PbZr0.75Ti0.25O3/SrSnO3 on SrTiO3(001)
functional: an ML model of a dielectric-dependent hybrid+SOC
remark: this method failed a lab check
electron barrier from the first layer into the second: -0.07 eV

PdPtTe3 (R-3m)
functional: ML-r2SCAN+rVV10
shear modulus: 28.3 GPa

VN(100)/1L PdS₂ contact
functional: ML-r2SCAN+rVV10 with HSE06 band edges
remark: this method failed a lab check
electron barrier: 0.43 eV

Ba₂PrSbO₆ (Fm3̄m, cubic), migration of the Sb interstitial, ion charge: 2, path: the easiest
functional: ML-r2SCAN on a learned potential's paths
migration barrier: 1.04 eV

AcO(PO3) (P-62c)
functional: ML-r²SCAN
bulk modulus: 102 GPa

amorphous Cr58Sn42 oxide
functional: ML-r2SCAN with HSE06's shift
remark: a learned potential made the glass; this method failed a lab check
estimated Tauc gap: 3.52 eV

SrCaSi (Pnma, orthorhombic), H in an interstitial position (Hᵢ), growth conditions giving the lowest defect formation energy
functional: ML-r2SCAN with HSE06 band edges
remark: further charges may be stable
formation energy with Fermi level in mid gap: 0.55 eV

Y₃Ho₂Zn₆Ni₈B (P3m1, trigonal)
functional: ML-r²SCAN
formation energy: -0.42 eV/atom

BaSr2Ge9 (R-3m)
functional: ML-r²SCAN
estimated band gap: 0.00 eV

amorphous 61.5TeO₂-28.2Nb₂O₅-10.3SrO (mol%)
functional: ML-r2SCAN+rVV10
remark: a learned potential made the glass
Young's modulus: 55 GPa

Ba₅Hf₂W₂O₁₅ (P3̄m1, trigonal)
functional: ML-r²SCAN
static dielectric constant: 40.6

amorphous Y72Cu28 oxide
functional: ML-r²SCAN
remark: a learned potential made the glass
static dielectric constant: 18.1

Li₂CdTiO₄ (P4₁22, tetragonal)
functional: ML-r²SCAN
hole mass: 1.99 m_e

Yb₂TeO₆ (P321, trigonal), (101̄2)-oriented surface
functional: ML-r²SCAN
ionization energy: 6.26 eV

trigonal SiTe₂(101̄0) on top of rhombohedral MgCN₂(011̄2)
functional: ML-r2SCAN+rVV10 with HSE06 band edges
remark: this method failed a lab check
electron barrier: 3.77 eV

Ca₂Zn₅Sn (Cmcm, orthorhombic)
functional: ML-r²SCAN
phonon-limited resistivity at 300 K: 38.3 μΩ cm

ordered Ba₁.₅Ca₀.₅Si (Ibam, orthorhombic), N-on-Si substitution (N_Si), growth conditions giving the lowest defect formation energy
functional: ML-r2SCAN with HSE06 band edges
remark: further charges may be stable
formation energy with Fermi level in mid gap: 1.23 eV

WN₂ (Fd3̄m, cubic), H in an interstitial position (Hᵢ)
functional: ML-r2SCAN with HSE06 band edges
remark: further charges may be stable
transition level above valence band (+1/0): 1.40 eV

Li₄Ta₃PO₁₂ (R3, rhombohedral), Pd-on-Li substitution (Pd_Li), growth conditions giving the lowest defect formation energy
functional: ML-r2SCAN with HSE06 band edges
remark: further charges may be stable
formation energy with Fermi level in mid gap: 0.75 eV

Be₂ZnCdS₄ (Pmn2₁, orthorhombic), (1 2 0)-oriented surface
functional: ML-r²SCAN
surface energy: 0.44 J/m2

NaCl-type GdSb(100) on top of orthorhombic GeSe(100)
functional: ML-r2SCAN+rVV10 with HSE06 band edges
remark: this method failed a lab check; 4f levels left out
electron barrier: 0.65 eV

KWO₃(OH) (P2₁2₁2₁, orthorhombic)
functional: ML-r²SCAN
shear modulus: 12.2 GPa

SnN₂ (P4/nmm, tetragonal)
functional: ML-r2SCAN+rVV10
estimated band gap: 0.00 eV

Pm-3m CoAl(110) on Pnma CaSnO3(001)
functional: ML-r2SCAN+rVV10 with HSE06 band edges
remark: this method failed a lab check
electron barrier: 0.31 eV